ML estimates (not simulated directly):

Calculations on a dizinc stannate(110) slab in P4_322, no. 95 (from the bulk band edges) with ML-HSE06 hybrid DFT yield a valence band maximum below the vacuum level of 7.39 eV.